About these data: all values are estimated by a machine-learned model of the named method and are neither calculated nor measured. Some random noise has been added.

Using ML-estimated HSE06, we find that the neutral binding energy (referenced to the two isolated neutral defects, positive if pairing is favoured) for the first-neighbour pair formed by the W-on-Si substitution and an interstitial Ta atom in Si (Fd-3m) is about 2.0 eV.
For the segregation energy (negative when the best interface site is more stable than a site inside the semiconductor) of Mg substituting for Si at the interface between TaIr3 and Si(110) (remark: an idealized interface), ML-estimated r2SCAN yields -3.4 eV.
Within the ML-estimated r2SCAN approximation, the segregation energy per atom (most stable interface position minus a position inside the semiconductor) for an interstitial W atom at the CaGe/Si(001) interface (remark: an idealized interface) takes the value about -1.4 eV.
The ML-estimated r2SCAN value of the segregation energy (negative when the best interface site is more stable than a site inside the semiconductor) for N at a site normally held by Si where AuSn meets Si(001) (remark: an idealized interface) is -1.81 eV.
Going by ML-estimated r2SCAN+rVV10, the film-substrate work of separation (including relaxation, with the impurity remaining on the surface where it is more stable) for TiAl(101) on anti-CdI2-type Ta2C(01-12) with B at an areal density of 3.5 nm^-2 trapped beneath the film (remark: this method has passed no lab check, and failed one on pairs that react) should be about 4.1 J/m2.
The ML-estimated r2SCAN functional places the relaxed interfacial work of separation for Pd(001)/tungsten carbide-type MoC(10-10) with 9.5 atoms/nm² of O between film and substrate (remark: not checked against measurements) at 0.7 J/m².
The ML-estimated HSE06 value of the defect-pair binding energy (all species neutral, positive for attraction) for Te on the O sublattice immediately neighbouring the H-on-O substitution in Cu2O is 0.4 eV.
In the ML-estimated r2SCAN description of the Yb3Ge5 (AlB2 type with ordered vacancies)/Ge(001) heterointerface hosting Si on a host lattice site (remark: an idealized interface), the best-site segregation energy (interface minus semiconductor interior) is about 0.32 eV.
Using ML-estimated HSE06, we find that the complex binding energy (sum of the two neutral formation energies minus that of the neutral pair) for H at a site normally held by N with vanadium on the B sublattice as its nearest neighbour in bulk hexagonal BN is 5.6 eV.
When the V_Ga defect with vanadium at a site normally held by Ga as its nearest neighbour in In0.5Ga0.5As, with In and Ga in alternate (001) planes (the real alloy is mostly random) (remark: all defects neutral) is treated with ML-estimated HSE06, the defect-defect binding energy is 1.1 eV.
